# Properties predicted by machine learning for materials that may not exist

PdTl2GeS4 (I-42m, tetragonal) by ML-hybrid DFT (HSE06) => estimated band gap 1.2 eV